Provenance: each value below was estimated by a machine-learned model emulating the named method, and none was calculated or measured. Some random noise has been added.

What does surrogate HSE06 give for the binding energy (neutral pair relative to its separate neutral parts, positive if bound) of an extra Co atom between lattice sites paired with F substituting for O at nearest-neighbour distance in La2O3? 0.5 eV.
Within the surrogate HSE06 approximation, the neutral binding energy (referenced to the two isolated neutral defects, positive if pairing is favoured) for one Mn atom in place of a host Al atom and a vacant N site in adjacent positions in the wurtzite AlN lattice takes the value 0.9 eV.
For the first-neighbour pair formed by a single W atom replacing C and substitutional Zr on the C site in C, the defect binding energy (pair and separate parts all uncharged, positive means bound) at the surrogate HSE06 level of theory is 1.5 eV.
System: the first-neighbour pair formed by the Se-on-O substitution and Au at an interstitial site in CeO2 (Fm-3m); functional: surrogate HSE06; pair binding energy (neutral charge states, negative if unbound): about 0.9 eV.
The short answer is that the surrogate HSE06 defect binding energy (pair and separate parts all uncharged, positive means bound) for a complex of Te occupying one O site and interstitial Nb at nearest-neighbour separation in anatase TiO2 is 0.8 eV.
